Surrogate-model predictions

estimated r2SCAN+rVV10 gives CuAu3(110) [Pm-3m] on top of Al(100) [Fm-3m] a work of separation of 2.88 J/m².